# Machine-learning estimates (not first-principles results)

When O10Sr5Ta2 in Cmc21, orthorhombic is calculated with ML-DFT (r2SCAN), the average longitudinal optical (LO) phonon energy is 58.7 meV.

We ran ML-DFT (r2SCAN) on Li4TaGa3O8 in R3m and found that its vibrational contribution to the free energy at 200 K is 59.3 meV atom⁻¹.